compound, space group, system, method, remark, result
amorphous As36Sb10Si10Te44, -, -, ML-r²SCAN+D3, a learned potential made the glass, E_form 0.07 eV atom⁻¹
Rb20Ti3Br8N6O27, Cm, at 300 K, ML-r²SCAN, -, monoisotopic lattice thermal conductivity 0.41 W/(m·K)